Machine-learning estimates, not calculations

Task: estimate the ML-predicted DFT-HSE06 result for the (Ca_Ga + O_As) complex in GaAs (gallium arsenide) (remark: shallow levels aren't counted).
Answer: transition level above valence band (0/-2) 1.26 eV

Q: What does surrogate DFT-HSE06 give for the (C_Zr + P_Hf) complex in HfZrO4 (hafnium zirconium oxide) [Pc] (ordered arrangement of the alloy atoms)?
A: The binding energy (positive if they attract) (Fermi level at the host's own trapped hole's level) is 1.03 eV.

Q: What does ML-estimated DFT-HSE06 give for hydrogen at an interstitial site next to boron on the zinc site in wurtzite ZnO [P6_3mc]?
A: The binding energy (positive if they attract) (B_Zn(+1) + H_i(+1) + 2 e⁻ → B_Zn–H_i(0)) is 0.08 eV.

Q: What does ML-predicted DFT-HSE06 give for the (Cl_Si + Cr_i) complex in Si?
A: The binding energy (positive if they attract) (Cl_Si(0) + Cr_i(+1) → Cl_Si–Cr_i(+1)) is 1.47 eV.

Q: What does surrogate DFT-HSE06 give for the (Ti_Al + K_i) complex in sapphire (Al2O3)?
A: The binding energy (positive if they attract) (Ti_Al(+1) + K_i(+1) → Ti_Al–K_i(+2)) is -0.28 eV.

Q: What does ML-estimated DFT-HSE06 give for the (F_O + Co_i) complex in MgO (magnesium oxide)?
A: The binding energy (positive if they attract) (Fermi level at the conduction band's bottom) is 1.06 eV.

Q: What does ML-DFT-HSE06 give for a defect pair of P substituting for Be and a vanadium interstitial defect in wurtzite BeO [P63mc] (remark: shallow levels aren't counted)?
A: The transition level above valence band (0/-1) is 7.1 eV.

Task: estimate the ML-predicted DFT-HSE06 result for the (As_O + Ge_In) complex in bixbyite In2O3 [Ia-3] (remark: shallow levels aren't counted).
Answer: transition level above valence band (+2/0) 1.7 eV

Q: What does ML-DFT-HSE06 give for As on C's site next to interstitial Fe in 4H-SiC [P63mc]?
A: The binding energy (positive if they attract) (Fermi level at mid-gap) is -0.42 eV.

Task: estimate the ML-DFT-HSE06 result for the (I_O + Si_Sn) complex in tetragonal rutile O2Sn.
Answer: binding energy (positive if they attract) (Fermi level at the valence band's top) 0.71 eV

Q: What does ML-predicted DFT-r2SCAN give for migration of the He interstitial in β-Ga2O3 [C2/m] (q = 0)?
A: The migration barrier is 0.45 eV.

Q: What does ML-estimated DFT-HSE06 give for the (Mg_Ga + Cl_i) complex in GaP (gallium phosphide) (remark: shallow levels aren't counted)?
A: The transition level above valence band (0/-1) is 1.52 eV.

Q: What does surrogate DFT-HSE06 give for the (Cu_i + Cu_i) complex in baddeleyite-type HfO2 (remark: shallow levels aren't counted)?
A: The transition level above valence band (+3/+2) is 2.18 eV.

Task: estimate the surrogate DFT-HSE06 result for the (Be_Ga + Re_Ga) complex in GaN (gallium nitride) (remark: shallow levels aren't counted).
Answer: transition level above valence band (+2/+1) 1.12 eV

Task: estimate the estimated DFT-HSE06 result for C on B's site next to Ga on B's site in h-BN [P63/mmc] (remark: shallow levels aren't counted).
Answer: transition level below conduction band (-1/-2) 0 eV

Task: estimate the surrogate DFT-HSE06 result for the (Ga_F + Ga_F) complex in fluorite CaF2 (remark: shallow levels aren't counted).
Answer: transition level above valence band (-1/-2) 7.11 eV

Q: What does estimated DFT-HSE06 give for Se on O's site next to interstitial N in alpha-quartz SiO2 [P3221]?
A: The binding energy (positive if they attract) (Se_O(0) + N_i(+1) → Se_O–N_i(+1)) is 1.25 eV.

Task: estimate the estimated DFT-HSE06 result for Al on Si's site next to O on N's site in beta-Si3N4 [P63/m].
Answer: binding energy (positive if they attract) (Al_Si(-1) + O_N(-1) → Al_Si–O_N(-2)) -0.38 eV

Q: What does ML-predicted DFT-HSE06 give for the (Lu_Ga + Mn_In) complex in InGaZnO4 (indium gallium zinc oxide) [P2/m] (ordered arrangement of the alloy atoms)?
A: The binding energy (positive if they attract) (Lu_Ga(0) + Mn_In(0) → Lu_Ga–Mn_In(0)) is 0.12 eV.

Q: What does ML-DFT-HSE06 give for Cl on C's site next to Si on C's site in C [Fd-3m]?
A: The binding energy (positive if they attract) (Cl_C(+1) + Si_C(0) → Cl_C–Si_C(+1)) is 0.36 eV.

Q: What does ML-DFT-HSE06 give for the (F_O + K_i) complex in monoclinic O2Zr?
A: The binding energy (positive if they attract) (F_O(+1) + K_i(+1) → F_O–K_i(+2)) is -0.11 eV.

Task: estimate the ML-predicted DFT-HSE06 result for Sr on La's site next to interstitial Mn in rhombohedral LaAlO3 [R-3c] (remark: shallow levels aren't counted).
Answer: transition level above valence band (-1/-2) 5.11 eV

Q: What does surrogate DFT-HSE06 give for the (B_W + Nb_W) complex in 2H-S2W [P63/mmc]?
A: The binding energy (positive if they attract) (B_W(-1) + Nb_W(-1) → B_W–Nb_W(-2)) is -0.41 eV.

Task: estimate the ML-predicted DFT-HSE06 result for the (S_O + H_i) complex in Cu2O (copper oxide) [Pn-3m].
Answer: binding energy (positive if they attract) (between neutral defects) -0.06 eV